Estimates, from a fitted model

Columns: ML-estimated bulk modulus [gigapascals]; ML-estimated volume per atom [Å^3]
Cl9Cs5Pt | 12, 34.4
Mg0.98Fe0.02CO3 | 110, 9.31
Sn2P2S5 | 22, 23.3
Pt2Ti | 220, 15.21
Bi0.74Sn0.26 | 40, 32.0
BrFMg | 40, 18.67
Cd6F7Sb5 (Pa-3, No. 205) | 56, 19.76
CrZn | 110, 13.88